Approximate values from a learned model for real and hypothetical materials.

Within ML-DFT-r2SCAN, crystalline TaZr on a-Al2O3, with 4.5 O/nm² at the interface (remark: a learned potential made the glass; this method failed a lab check) is found to have a WF_eff of 3.68 eV.
crystalline Ni3W on a-HfO2 was studied in ML-DFT-r2SCAN (remark: a learned potential made the glass; this method failed a lab check), where its WF_eff equals 4.30 eV.
crystalline RuTi on a-ZrO2 was studied in ML-DFT-r2SCAN (remark: a learned potential made the glass; this method failed a lab check), where its WF_eff equals 3.83 eV.
Within ML-DFT-r2SCAN, Y3Si on a-HfSiO4 (remark: a learned potential made the glass; this method failed a lab check) is found to have a WF_eff of 3.66 eV.
crystalline Ta3V on a-HfO2, with 2 O/nm² at the interface was studied in ML-DFT-r2SCAN (remark: a learned potential made the glass; this method failed a lab check), where its WF_eff equals 3.84 eV.
Within ML-DFT-r2SCAN, Fe3Ti on a-HfO2 (remark: a learned potential made the glass; this method failed a lab check) is found to have a WF_eff of 3.87 eV.
Ti3Ir on a-Al2O3, with 2 O/nm² at the interface was studied in ML-DFT-r2SCAN (remark: a learned potential made the glass; this method failed a lab check), where its WF_eff equals 3.78 eV.
Mo3Mn on a-HfO2 was studied in ML-DFT-r2SCAN (remark: a learned potential made the glass; this method failed a lab check), where its WF_eff equals 3.85 eV.
crystalline MoAlTi2 on a-HfO2 was studied in ML-DFT-r2SCAN (remark: a learned potential made the glass; this method failed a lab check), where its WF_eff equals 3.72 eV.
V3Al on amorphous Al2O3 was studied in ML-DFT-r2SCAN (remark: a learned potential made the glass; this method failed a lab check), where its WF_eff equals 3.83 eV.
crystalline MoNiN2 on amorphous ZrO2 was studied in ML-DFT-r2SCAN (remark: a learned potential made the glass; this method failed a lab check), where its WF_eff equals 4.08 eV.
Si3Co on a-HfO2 was studied in ML-DFT-r2SCAN (remark: a learned potential made the glass; this method failed a lab check), where its WF_eff equals 3.79 eV.
crystalline Nb3WC4 on a-HfO2, with 2 O/nm² at the interface was studied in ML-DFT-r2SCAN (remark: a learned potential made the glass; this method failed a lab check), where its WF_eff equals 4.95 eV.
crystalline MoZrN2 on amorphous Al2O3 with 7 O/nm² between them was studied in ML-DFT-r2SCAN (remark: a learned potential made the glass; this method failed a lab check), where its WF_eff equals 5.38 eV.
AlBa on amorphous ZrO2 was studied in ML-DFT-r2SCAN (remark: a learned potential made the glass; this method failed a lab check), where its WF_eff equals 3.56 eV.
crystalline IrZrN2 on a-Al2O3 was studied in ML-DFT-r2SCAN (remark: a learned potential made the glass; this method failed a lab check), where its WF_eff equals 4.49 eV.